Crystal, Space group, Case, Theory, Remark, Result
BiNb3(AsO4)6, R3, -, ML-r²SCAN, -, electronic part of the relative permittivity (εel) 3.61
glassy 82.4SiO₂–11.8Ta₂O₅–5.9La₂O₃ (mol%), -, -, ML-HSE06, a learned potential made the glass, predicted band gap including tail states 5.35 eV
Cu2 N1 Zr4, #227, -, ML-r²SCAN, without LO-TO splitting, highest-frequency Γ mode without LO–TO splitting 497 1/cm
Hg2SiO4, Pnma, -, ML-r²SCAN, -, electronic part of the relative permittivity (εel) 4.24
V3Ru4Cu, I4/mmm, -, ML-r²SCAN, -, predicted energy gap 0.00 eV
Ag3Cd(AsO4)Te, P212121, -, ML-r²SCAN, -, predicted energy gap 0.59 eV
crystalline Nb₃Au gate electrode on amorphous HfO₂, -, -, ML-r²SCAN, a learned potential made the glass; this method failed a lab check, effective work function 3.85 eV
Ag1 Cr1 O4, #62, "interchange of one Ag atom and one Cr atom, charge: 0", ML-r2SCAN+U, -, formation energy of a pair of neighbouring anti-site defects 3.00 eV
Al1 Ca1 O6 Sr2, #225, -, ML-HSE06, -, predicted energy gap 0.00 eV
Mn6Cr4Pb5O25, P-1, "Mn and Pb on each other's sites, charge: 0", ML-r2SCAN+U, -, formation energy of a pair of neighbouring anti-site defects 2.68 eV
monolayer WSe2 on Ti(11-20), -, -, ML-r2SCAN+rVV10 with HSE06 band edges, this method failed a lab check, n-type Schottky barrier 0.69 eV
Cs₂SnCl₆(100) [Fm3̄m]/Sb₂S₃(100) [Pnma] heterojunction, -, -, ML-r2SCAN+rVV10 with HSE06 band edges, -, VBO (Cs₂SnCl₆ − Sb₂S₃) -1.39 eV
"NbPd gate electrode on amorphous ZrO₂, with 2 O/nm² at the interface", -, -, ML-r²SCAN, a learned potential made the glass; this method failed a lab check, effective work function 4.06 eV
Hg10 Se6 Sn5 Te4, #69, -, ML-HSEsol, -, predicted energy gap 0.00 eV
Ba1 Ca3 Sr4, #107, -, ML-r²SCAN, -, Drude plasma frequency 2.02 eV
Cu1 Na1 O4 P1, #82, -, ML-r2SCAN+U, -, formation energy from the elements -2.00 eV per atom
Ba4 Ga6 O13, #217, -, ML-r²SCAN, -, formation energy from the elements -2.43 eV per atom
Ca2 Ce1 H13 Pu3, #2, (010) face, ML-r²SCAN, -, electron work function 2.52 eV
Cmce KO(110) on Fm-3m MgSe(100), -, -, ML-r2SCAN+rVV10 with HSE06 band edges, -, VBO (KO − MgSe) -0.50 eV
BeLaSnSeS2, Pnma, (001) surface, ML-r²SCAN, -, IP 4.96 eV
Pt1 Zn5 Zr1, #123, -, ML-r²SCAN, -, shear modulus 51 GPa
Sr10Ca5Al6Ga4P20, C2/m, "P vacancy, in the growth that favours it most", ML-r2SCAN+rVV10 with HSE06 band edges, further charges may be stable, formation energy with the Fermi level at midgap 1.09 eV
B1 Ge3 Zr5, #51, (001) face, ML-r²SCAN, -, surface energy σ 1.76 J/m2
ZrPd₃ deposited on InAlAs₂(001), -, -, ML-r2SCAN with HSE06 band edges, this method failed a lab check, n-type Schottky barrier 0.62 eV